BiPtSbO6 (space group P312, No. 149) / ML-r²SCAN (remark: without LO-TO splitting) / highest optical phonon frequency at Γ 660 cm-1
Ca3Ga6GeSe6S4 (space group Cc) / ML-r2SCAN+rVV10 (remark: without LO-TO splitting) / highest optical phonon frequency at Γ 361 cm-1
CaTiN3 (space group C2/m, No. 12) / ML-r²SCAN (remark: without LO-TO splitting) / highest optical phonon frequency at Γ 1669 cm-1
C7H7N5O3 (space group P-1) / ML-r2SCAN+rVV10 (remark: without LO-TO splitting) / highest optical phonon frequency at Γ 3254 cm-1
LaMg3Zr5Si10C (space group P63/mcm, No. 193) / ML-r²SCAN (remark: without LO-TO splitting) / highest optical phonon frequency at Γ 574 cm-1
Mg6AcAs8 (space group Fm-3m) / ML-r²SCAN (remark: without LO-TO splitting) / highest optical phonon frequency at Γ 279 cm-1
Ag5Ni2F12 (space group C2/m, No. 12) / ML-r2SCAN+U (remark: without LO-TO splitting) / highest optical phonon frequency at Γ 480 cm-1
Au2SbSe2 (space group C2/m, No. 12) / ML-r2SCAN+rVV10 (remark: without LO-TO splitting) / highest optical phonon frequency at Γ 233 cm-1
ZrRh2SeO4 (space group R3m) / ML-r²SCAN (remark: without LO-TO splitting) / highest optical phonon frequency at Γ 617 cm-1
Al3Ni2B2WO12 (space group P4122) / ML-r2SCAN+U (remark: without LO-TO splitting) / highest optical phonon frequency at Γ 1071 cm-1
Co2HfAl (space group Fm-3m) / ML-r²SCAN (remark: without LO-TO splitting) / highest optical phonon frequency at Γ 309 cm-1
K2InP2S7 (space group C2/m, No. 12) / ML-r2SCAN+rVV10 (remark: without LO-TO splitting) / highest optical phonon frequency at Γ 626 cm-1
BaCrO4 (space group I41/a) / ML-r²SCAN (remark: without LO-TO splitting) / highest optical phonon frequency at Γ 948 cm-1
CsNa2CrO4 (space group I-42m, No. 121) / ML-r2SCAN+U (remark: without LO-TO splitting) / highest optical phonon frequency at Γ 808 cm-1
AgSbS2 (space group Pm, No. 6) / ML-r2SCANh (remark: without LO-TO splitting) / highest optical phonon frequency at Γ 328 cm-1
V3GaGe2Rh3 (space group P-1, No. 2) / ML-r²SCAN (remark: without LO-TO splitting) / highest optical phonon frequency at Γ 291 cm-1
RbTaWO6 (space group Pnma) / ML-r²SCAN (remark: without LO-TO splitting) / highest optical phonon frequency at Γ 1000 cm-1
CaIn2Si2 (space group P-3m1) / ML-r²SCAN (remark: without LO-TO splitting) / highest optical phonon frequency at Γ 298 cm-1
Rb2CdGe (space group Cmcm, No. 63) / ML-r²SCAN (remark: without LO-TO splitting) / highest optical phonon frequency at Γ 201 cm-1
CaMg3SnN4 (space group Cm, No. 8) / ML-r2SCANh (remark: without LO-TO splitting) / highest optical phonon frequency at Γ 702 cm-1
TiCr3B8 (space group P3m1) / ML-r²SCAN (remark: without LO-TO splitting) / highest optical phonon frequency at Γ 998 cm-1
SrBi2O4 (space group C2/m, No. 12) / ML-r2SCAN+rVV10 (remark: without LO-TO splitting) / highest optical phonon frequency at Γ 617 cm-1
GeSb2Te4 (space group R-3m, No. 166) / ML-r2SCAN+rVV10 (remark: without LO-TO splitting) / highest optical phonon frequency at Γ 175 cm-1
K3TaSe3O (space group Fmm2, No. 42) / ML-r2SCAN+U (remark: without LO-TO splitting) / highest optical phonon frequency at Γ 744 cm-1